Machine-learning estimates, not calculations

hafnium oxide in #29, Na_{Hf}-As_{Hf} associate | estimated DFT-HSE06 | binding energy for (As_{Hf}-Na_{Hf})⁺ from As_{Hf}⁺ + Na_{Hf}⁰ (positive = bound): 0.86 eV